Compound, Symmetry, Case, Functional, Remark, Transition level ε(0/1−) measured from the VBM [eV]
AgIn2AsS2, I-4m2, N on S's site, ML-DD-RSH-CAM, further charges may be stable, 0.74